Thanks — so ytterbium ruthenium silicide (YbRu2Si2) has an ML-estimated Debye temperature θ_D of 350 kelvin, right?
ML-estimated Debye temperature [Y0.96Fe6Ge6Rh0.04] = 420 K
The ML-estimated θ_D of rubidium aluminum arsenide (Rb3AlAs2), for what it's worth, is 160 K.
Just to confirm, the room-temperature ML-estimated θ_D of intermetallic LiPd7 is 310 K.